Q: What does ML-r2SCAN with spin–orbit coupling give for TlRa₃BiO₆ [R3̄c, rhombohedral]?
A: The conduction-band spin splitting Δ_c is 0 meV.

Q: What does ML-r2SCAN with spin–orbit coupling give for Cu₃H₂₀C₁₄Se₃N₁₀Cl [P1̄, triclinic]?
A: The conduction-band spin splitting Δ_c is 0 meV.

Task: estimate the ML-r2SCAN with spin–orbit coupling result for LiAuBrClO2 [Pna21].
Answer: conduction-band spin splitting Δ_c 7 meV

Q: What does ML-r2SCAN with spin–orbit coupling give for Ga₃AsO₆ [R3m, rhombohedral]?
A: The conduction-band spin splitting Δ_c is 0 meV.

Q: What does ML-r2SCAN with spin–orbit coupling give for CsBeF₃ [C2/m, monoclinic]?
A: The conduction-band spin splitting Δ_c is 0 meV.

Task: estimate the ML-r2SCAN with spin–orbit coupling result for As2N [C2/m].
Answer: conduction-band spin splitting Δ_c 0 meV

Q: What does ML-r2SCAN with spin–orbit coupling give for Zr6GeTa2O18 [P21]?
A: The conduction-band spin splitting Δ_c is 9 meV.

Q: What does ML-r2SCAN with spin–orbit coupling give for Li4MoO2P2 [P-1]?
A: The conduction-band spin splitting Δ_c is 0 meV.

Task: estimate the ML-r2SCAN with spin–orbit coupling result for Ba6ZnRu2O12 [C2/m].
Answer: conduction-band spin splitting Δ_c 0 meV

Q: What does ML-r2SCAN with spin–orbit coupling give for BeSe₂O₅ [P1̄, triclinic]?
A: The conduction-band spin splitting Δ_c is 0 meV.

Task: estimate the ML-r2SCAN with spin–orbit coupling result for Ga₅AgTe₂Se₂S₄ [P4̄2m, tetragonal].
Answer: conduction-band spin splitting Δ_c 0 meV

Q: What does ML-r2SCAN with spin–orbit coupling give for Lu4HfTi4O16 [C2/m]?
A: The conduction-band spin splitting Δ_c is 0 meV.

Task: estimate the ML-r2SCAN with spin–orbit coupling result for Tl₂ZnZrSe₄ [I4̄2m, tetragonal].
Answer: conduction-band spin splitting Δ_c 20 meV

Q: What does ML-r2SCAN with spin–orbit coupling give for Cs2KRbI4 [I4/mcm]?
A: The conduction-band spin splitting Δ_c is 0 meV.

Q: What does ML-r2SCAN with spin–orbit coupling give for Cs2RbTlF6 [Fm-3m]?
A: The conduction-band spin splitting Δ_c is 0 meV.

Task: estimate the ML-r2SCAN with spin–orbit coupling result for S₁₁H₅BrI₂F₅N [P1̄, triclinic].
Answer: conduction-band spin splitting Δ_c 0 meV